Estimated by a model fitted to DFT

Task: estimate the ML-r2SCAN+rVV10 result for tetragonal Zr5Te4(110)/tetragonal BaTe3(001) (remark: this method failed a lab check: work of separation).
Answer: W_sep 0.78 J/m²

Q: What does ML-r2SCAN+rVV10 give for hexagonal NdGa2(0001)/orthorhombic NiB(010)?
A: The W_sep is 2.96 J/m².